{"formula": "LaGaAl", "sg": "#109", "xc": "ML-r2SCAN", "compression modulus [GPa]": 69}
{"formula": "CdPdO₃", "sg": "#148", "xc": "ML-HSE06 with spin-orbit coupling", "estimated energy gap [eV]": 2.56}
{"formula": "Al₄SnO₈", "sg": "#12", "xc": "ML-r2SCANh", "ε∞": 2.97}
{"formula": "YGaO3/Ba0.5Pb0.5TiO3 on La0.5Bi0.5LuO3(001)", "xc": "an ML model of a dielectric-dependent hybrid with spin–orbit coupling", "remark": "this method failed a lab check", "conduction band offset of Ba₀.₅Pb₀.₅TiO₃ with respect to YGaO₃ [eV]": -1.83}